{"compound": "Zn₂HgS₃", "space_group": "Cc, monoclinic", "system": "(010) face", "method": "ML-DFT (r2SCAN)", "ionization potential [eV]": 6.18}